Estimates, from a fitted model

For each compound: ML-estimated bulk modulus [GPa]; ML-estimated atomic volume [Å³]; ML-estimated thermal conductivity [W/m·K]; ML-estimated Young modulus [gigapascals]
Ca₂TbPO₆: 130 12.53 2.31 164
PH₉Si₃N₂: 10 12.81 3.36 18.2
Ta₃Te₂: 60 22.2 7.6 83
Ni₀.₉₇Pt₀.₀₃S₂: 90 15.36 6.5 143
SnCl₄ (tin tetrachloride): 8 31.7 1.25 11.8
Fe₄Ru₂O₉: 210 10.26 7.7 202
Mn₂GdTe₅: 38 27.2 3.36 52
Ge₂Na₂O₆Zn: 60 13.55 3.14 73
KGdSO₅: 59 14.20 2.01 73
Fe3As (I-4): 120 12.52 8.0 137
W₂GeC: 280 12.89 25.2 318
Bi₄Zn₃O₉: 72 14.73 1.67 88
KH₄C₄SeO₆F₃: 15 12.00 1.26 18.9
N₂H₈RuF₆: 24 8.62 1.98 34.5
Ru₂Tm₂O₇: 200 11.65 3.56 222
Mn₂B₃Mo₃Au₄: 210 13.15 13.7 195